Output of a DFT surrogate for possibly hypothetical materials

With ML-r²SCAN, we obtain for LaCu2In in Pmma a formation energy from the elements of -0.34 eV/atom.

With ML-HSE, we obtain for gadolinium substituting for sodium in monoclinic NaCrMo2O8 in C2/c, #15 (remark: further charges may be stable; 4f levels left out) a (0/−1) CTL above the VBM of 3.85 eV.

With ML-r2SCAN+rVV10 with HSE06 band edges, we obtain for I4/m Ta4N5(100) on C2/m SbTe2(10-1) (remark: this method failed a lab check) an n-type SBH of 0.30 eV.

With ML-r2SCAN with HSE06 band edges, we obtain for Si (111) with a Sc5Si3 overlayer, with segregated Pt (remark: this method failed a lab check) an n-type SBH of 0.25 eV.

Calculations on a neutral missing tellurium atom in monoclinic KNaBeCdCu2Te6 in Cm, #8 (Te-rich) with ML-r2SCAN+rVV10 yield a formation enthalpy of 0.58 eV.

With ML-r²SCAN, we obtain for orthorhombic Sc2Te2Se in Fdd2, #43 an optical dielectric constant calculated with r2SCAN of 11.0.

With ML-r2SCAN+rVV10, we obtain for triclinic Zr3B5Se14 in P-1, #2 a bulk modulus B of 26.3 GPa.

Calculations on BiOCl monolayer supported on Os (0001) with ML-r2SCAN+rVV10 yield an unrelaxed work of separation W_sep of 0.46 J/m^2.

With ML-r2SCAN+rVV10, we obtain for orthorhombic InVO4 (011) covered by body-centered tetragonal In (110) (remark: this method failed a lab check) a work per unit area to separate the interface into two free surfaces of 0.92 J/m^2.

Calculations on manganese substituting for nickel in triclinic Ni2HgSe6F30 in P1, #1 (in the growth that favours it most) with ML-r2SCAN+rVV10 with HSE06 band edges (remark: further charges may be stable) yield a formation energy (EF = Eg/2) of 0.20 eV.

Calculations on cubic NaIrPbH6 in F-43m, #216 with ML-r²SCAN yield a predicted bandgap energy of 2.38 eV.

Calculations on a (100)-oriented surface of tetragonal Zr5Si3 in I4/mcm, #140 with ML-GGA-PBEsol yield an electron work function of 3.75 eV.

Calculations on the cubic CdF2 (110)/cubic ZrO2 (111) interface, lattice match 2 with ML-r2SCAN+rVV10 with HSE06 band edges yield a valence band step from the substrate to the film of -2.18 eV.

Calculations on glassy (Zr0.39Si0.33Ge0.17Sn0.11)O2 with ML-r²SCAN (remark: a learned potential made the glass) yield a zero-frequency dielectric constant of 10.8.

With an ML model of the study of adsorption in HSE06+D4 (starting from r2SCAN's structures), we obtain for a (130)-oriented surface of orthorhombic Si6NbNi in Cmmm, #65 a HSE06-D4 adsorption energy of NH3 of -1.14 eV.

Calculations on Sr3Mg2Fe(CO3)6 in P-1 (at 300 K) with ML-r2SCAN+U yield an isotope-pure lattice thermal conductivity (LTC) of 2.59 W/(m K).

Calculations on monoclinic AgCrS4 in P2/m, #10 with ML-r²SCAN (remark: without LO-TO splitting) yield a highest-frequency Γ mode without LO–TO splitting of 441 cm-1.

Calculations on a (010)-oriented surface of orthorhombic ThTaSn2 in Pnma, #62 with ML-r2SCAN+rVV10 yield an electron work function of 3.88 eV.

Calculations on tetragonal Ba4CeIn2O9 in P4/mmm, #123 with ML-r²SCAN (remark: without LO-TO splitting) yield a highest-frequency Γ mode without LO–TO splitting of 695 cm-1.

With ML-r2SCAN+rVV10, we obtain for a (310)-oriented surface of cubic Sc3HfO in Pm-3m, #221 a surface energy of 1.70 J/m^2.

Calculations on orthorhombic Mg3Ga2O6 in Cmce, #64 with ML-r²SCAN yield a bulk modulus B of 143 GPa.

With ML-r2SCAN+rVV10 with HSE06 band edges, we obtain for lanthanum on the neodymium site in monoclinic LaNd3Se6 in P2_1/m, #11 (in the growth that favours it most) (remark: further charges may be stable) a formation energy (EF = Eg/2) of 0.01 eV.

With ML-r²SCAN, we obtain for a (11-20)-oriented surface of hexagonal SmCd3 in P6_3/mmc, #194 an electron work function of 3.99 eV.

With ML-r2SCAN+rVV10, we obtain for orthorhombic Mg3SbP in P2_12_12, #18 a G of 28.1 GPa.

With ML-r²SCAN, we obtain for orthorhombic Mo2MnAs3 in Pnma, #62 a formation energy from the elements of -0.29 eV/atom.

Calculations on LaSbO4 in Pnc2 with ML-r²SCAN yield a static dielectric constant ε0 of 16.0.

Calculations on amorphous Si55B28Ba17 oxide with ML-r2SCAN+rVV10 (remark: a learned potential made the glass) yield a formation energy of -2.94 eV/atom.

With ML-r2SCAN+rVV10, we obtain for monoclinic C18H8F2S2 in P2_1/c, #14 a static dielectric constant ε0 of 4.24.

With ML-r²SCAN, we obtain for orthorhombic CaGaAgAu in Cmcm, #63 a predicted bandgap energy of 0.00 eV.

With ML-r²SCAN, we obtain for a Ti3Ga/amorphous HfO2 stack (remark: a learned potential made the glass; this method failed a lab check) an effective gate work function φm,eff of 3.60 eV.

Calculations on tetragonal LiMn2GaS4 in I-42m, #121 with ML-r²SCAN yield a predicted bandgap energy of 2.35 eV.

Calculations on a (021)-oriented surface of orthorhombic Ni5Al in Cmmm, #65 with ML-RPBE yield an energy of carbon adsorption with the revised Perdew–Burke–Ernzerhof (RPBE) functional of 1.78 eV.